None of the values below was calculated or measured; each is a machine-learned estimate of what the named method would yield. Some random noise has been added.

This section concerns As substituting for Ge placed at the Nb3Au2-on-Ge(001) interface (remark: an idealized interface), whose segregation energy per dopant atom in ML-r2SCAN is about -1.33 eV.
At the ML-r2SCAN level, the best-site segregation energy (interface minus semiconductor interior) for an interstitial Ag atom at the interface between amorphous Tm0.9Zn0.1O1.45 and Ge(001) (remark: an idealized interface; a learned potential made the glass) is about -1.8 eV.
ML-r2SCAN predicts the segregation energy (negative when the best interface site is more stable than a site inside the semiconductor) for the Mo/Ge(001) heterointerface hosting Si occupying one Ge site (remark: an idealized interface) to be -0.3 eV.
The value we adopt for the ML-r2SCAN segregation energy (energy change on moving the dopant from inside the semiconductor to its most stable interface site) of an interface between ZrSi and Ge(110) containing substitutional Sb on the Ge site (remark: an idealized interface) is -1.2 eV.
